Surrogate-model predictions for known or invented materials (not first-principles results):

| Crystal | Symmetry | Case | Method | Energy to exchange two nearby atoms [eV] |
|---|---|---|---|---|
| YPtSn3 | Cmmm | paired Y-on-Pt and Pt-on-Y antisites, charge: 0 | ML-r²SCAN | 3.09 |
| Ac(OH)2Br | P2_1/m | paired Br-on-H and H-on-Br antisites, charge: 0 | ML-r²SCAN | 4.79 |
| Sr2Bi2O5 | P2_1/c | paired Sr-on-Bi and Bi-on-Sr antisites, charge: 0 | ML-r²SCAN | 1.08 |
| RbAg3Al2 | P6/mmm | paired Rb-on-Ag and Ag-on-Rb antisites, charge: 0 | ML-r²SCAN | 2.23 |
| YSc4Cr3C6 | R3 | paired Cr-on-Sc and Sc-on-Cr antisites, charge: 0 | ML-r²SCAN | 2.16 |
| LaTiO3 | Pnma | paired La-on-Ti and Ti-on-La antisites, charge: 0 | ML-r2SCAN+U | 4.21 |
| Y5Rh2 | C2/c | Rh and Y on each other's sites, charge: 0 | ML-r²SCAN | 3.92 |
| KLaO2 | R-3m | La and K on each other's sites, charge: 0 | ML-r²SCAN | 1.60 |